Estimates, from a fitted model

# ML-estimated bandgap [eV]; ML-estimated highest phonon frequency [cm⁻¹]; ML-estimated atomic volume [Å³]
HoScC2O7 is 5.64 1580 11.6
Li₁.₉₈K₀.₀₂ZnGeSe₄ [No. 7] is 2.07 378 23
Rb3NaCr2O8 is 2.94 943 17.3
CeOBr is 3.09 407 21
Rb₂HgS₂ is 3.05 334 34
YHC₂O₆ is 6.70 2284 10.6
K₂TeMo₂O₁₀ is 3.09 969 15.7
Sr3PrInS6 is 2.85 341 25
Mn₃O₈TeZn₃ is 2.75 658 12.7
SmWO₄Cl is 3.75 895 17.2
Zn₀.₉Ni₀.₁O is 3.28 590 11.7
BaNd2HgTe5 is 1.09 176 34
Y₆Hf₃Sc₂Te₁₈ is 0.24 217 29
In0.1Ga0.9As is 1.26 270 23
Tb0.7Pr6.3O12 [R-3] is 4.17 590 15.7
CsAsH₄C₂O₆ is 4.10 2806 12.8
AlAgSnS4 [I-4] is 2.47 444 23
PbAsTe₃ [No. 14] is 0.46 203 31
Li₆NCl₃ is 3.47 665 15.2
Cu₁.₈₇Ag₀.₁₃ZnGeS₄ is 2.15 392 18.9
Li₂Cd₂GeTe₅ is 1.21 338 31
Li₁.₉₄Rb₀.₀₆HfTeO₆ is 4.08 828 10.8
Tl₂Cd₃Se₄ is 1.70 194 27
Al₀.₇In₀.₃N is 3.69 770 11.7
In2FeS3.41Se0.59 is 1.28 363 23
RbNa2(OH)3 is 5.10 3031 12.2
KFeSiSe4 is 1.54 455 27
Li₀.₉Na₀.₁Nb₃Bi₄O₁₂ is 3.14 843 13.6
CaHfP₂O₈ is 6.57 1179 12.5
Cs₂VAg₀.₉₆Na₀.₀₄S₄ is 1.78 490 31
Ge₀.₄Bi₁.₆Se₃ is 0.43 193 27
FeBi₂Se₄ [No. 227] is 0.28 206 26